These calculated values have been blurred a little, so none is exact

low quartz (SiO2), Ge_Si-V_O complex / approximate HSE06 (remark: Ge_Si–v_O(+2) may not be converged) / transition level above valence band (+2/0) 1.92 eV
beta-Ga2O3 (C2/m), nearest-neighbor pair of silicon substituting for gallium and a Mg_Ga substitution / approximate HSE06 / neutral-state association energy 4.17 eV
wurtzite AlN, O_N–V_N pair carrying total charge +2 / approximate r2SCAN (remark: The guest and the vacancy have formal charges of one sign, so they may repel, and be kept together only by the definition) / rate-limiting migration barrier (within the (0 0 1) plane) 4.29 eV
HfZrO4 (Pc), Al_Hf-La_Zr pair, an ordered alloy / approximate HSE06 (remark: Al_Hf–La_Zr can rearrange into a lower defect) / binding energy (positive if they attract) (Fermi level at the conduction band's bottom) 0.25 eV
GaAs (F-43m), +3 state of diffusing Al interstitials, zinc-blende / approximate r2SCAN / migration barrier (in all three dimensions) 0.98 eV
litharge-type SnO, complex of the N_O substitutional defect and an empty Sn lattice site at nearest-neighbour separation / approximate HSE06 / E_B (neutral) -0.67 eV
rutile SnO2, indium on the tin site beside aluminum replacing a tin atom / approximate HSE06 / energy of the -1/-2 transition above the valence band top 1.32 eV
wurtzite GaN (P63mc), complex of Mg at a Ga site and a H interstitial / approximate HSE06 / binding energy evaluated at the conduction band's bottom 0.23 eV
4H-SiC (P63mc), P atom occupying a Si site paired with an extra, interstitial C atom / approximate HSE06 / ε(+2/+1) referenced to the valence band edge 0.56 eV
LiTaO3 (R3c), +3 state of interstitially diffusing Ga, rhombohedral / approximate r2SCAN / long-range migration barrier (within the (0 0 1) plane) 2.79 eV
BN, Pt atom at an interstitial site, q = 0, hexagonal / approximate r2SCAN / activation energy for migration (within the (0 0 1) plane) 0.19 eV
diamond cubic Si (Fd-3m), Bi in place of one Si atom paired with C replacing a Si atom / approximate HSE06 / binding energy for all-neutral constituents 0.84 eV
ZnS, Si on interstitial sites in the +4 charge state, zinc-blende / approximate HSE06 (remark: In r2SCAN a form with the displaced host atom further from the guest, or the host further rearranged, lies up to 0.5 eV below the lowest compact form) / migration barrier (in all three dimensions) 2.07 eV
beta-Si3N4 (P63/m), O atom occupying a N site paired with a missing Si atom / approximate HSE06 (remark: the host may rearrange around O_N–v_Si(+1); the host may rearrange around O_N–v_Si(0); O_N–v_Si can rearrange into a lower defect) / transition level above valence band (+1/0) -0.05 eV
alpha-Al2O3 (R-3c), Y_Al-V_O complex / approximate HSE06 / ε(+1/0) referenced to the valence band edge 4.02 eV
monoclinic HfO2, Sc on Hf's site next to interstitial Li / approximate HSE06 (remark: some electrons of Sc_Hf–Li_i(-1) may be the host's own; at or just beyond a band edge in HSE06) / ε(-1/-2) referenced to the valence band edge 5.41 eV
CuAu-type InGaAs2, complex of the In monovacancy and Be substituting for Ga at nearest-neighbour separation, an ordered alloy / approximate HSE06 (remark: Be_Ga–v_In can rearrange into a lower defect; v_In can rearrange into a lower defect) / binding energy for Be_Ga(-1) + v_In(-1) → Be_Ga–v_In(-2) -0.32 eV
diamond-cubic Ge (Fd-3m), complex of substitutional As on the Ge sublattice and substitutional Sn on the Ge sublattice / approximate HSE06 / complex binding energy with E_F at mid-gap 0.38 eV
crystalline InGaZnO4, with Ga and Zn ordered in rows, 1NN complex of the Al_Zn substitutional defect with one O atom in an interstitial position / approximate HSE06 / ε(+1/-1) − E_V 1.84 eV
rutile GeO2, complex of Al replacing a Ge atom and Al at a Ge site / approximate HSE06 / binding energy (positive if they attract) (Fermi level at the valence band's top) 0.35 eV
anatase TiO2, F_O-Mg_Ti complex / approximate HSE06 / defect-pair binding energy for F_O(+1) + Mg_Ti(-2) → F_O–Mg_Ti(-1) 0.47 eV
tungstenite (WS2) (P63/mmc), W monovacancy immediately neighbouring the O_S substitutional defect / approximate HSE06 / reaction energy gain for O_S(0) + v_W(-2) → O_S–v_W(-2) 0.64 eV
zinc-blende SiGe (F-43m), Ge vacancy next to a vacant Si site, an ordered alloy / approximate HSE06 (remark: v_Ge–v_Si can rearrange into a lower defect; v_Ge(-3) can rearrange into a lower defect) / binding energy when E_F lies at the conduction band's bottom 0.67 eV
HfSiO4 (I41/amd), Al on interstitial sites with charge +3, zircon-type / approximate r2SCAN / long-range migration barrier (along [0 0 1]) 0.53 eV